In2AlO4 (indium aluminum oxide) (P213, #198); ML-HSE06 hybrid DFT; predicted least direct gap with spin-orbit coupling: 2.08 eV
Ag2MnN4O12 (P-1, #2); ML-r2SCAN and HSE06; ionic permittivity: 3.70
Na2Cu(OH)4 (sodium tetrahydroxocuprate(II)) (Pna21, #33); ML-HSE06 hybrid DFT; predicted least direct gap: 4.18 eV
Sn-Ni-Pd compound SnNiPd (Cmcm, #63); ML-r2SCAN meta-GGA; reflectance (dip in reflectance): 43.3 %
amorphous 54.8In2O3–41.3SiO2–4B2O3 (mol%); ML-r2SCAN with HSE06's shift (remark: a learned potential made the glass; this method failed a lab check); refractive index at 633 nm: 1.907
Pd3Co2FeVSc3 (Immm, #71); ML-r2SCAN meta-GGA; elastic constant (C13): 97 GPa
Ba3Al2O6 (barium aluminum oxide) (I4/mmm, #139); ML-r2SCAN shifted to the HSE06 gap; direct absorption at 589 nm: 0.0 per μm
La4Ge (lanthanum germanide) (I41/amd, #141); ML-r2SCAN meta-GGA; bulk over shear modulus: 2.06
La8Zn5GaCu2Ni7 (Immm); ML-r2SCAN meta-GGA; resistivity times mean free path along worst axis: 32.7 ×10⁻¹⁶ Ω m²
Ti-Mn-Ru compound TiMn2Ru (P4/mmm, #123); ML-r2SCAN meta-GGA; net magnetic moment: 1.203 μB per atom
Cs3B4C32 (P2/m, #10); ML-r2SCAN meta-GGA; elastic constant (C44): 17.3 GPa
La2AuAs2O (C2/m); ML-HSE06 hybrid DFT; reflectance below the gap: 0.312